Machine-learning estimates, not calculations

Task: estimate the ML-estimated r2SCAN+rVV10 result for the CrN(100)/CaP(10-10) interface.
Answer: work of separation (WoS) 1.55 J/m2

Task: estimate the ML-estimated r2SCAN+rVV10 result for the AlB2(0001)/BaF2(111) interface (remark: this method failed a lab check: work of separation).
Answer: work of separation (WoS) 0.64 J/m2